# ML estimates for known or invented materials (not first-principles results)

## amorphous Nb55Te45 oxide
ML-r²SCAN+rVV10 results
remark: a learned potential made the glass
formation energy: -2.1 eV/atom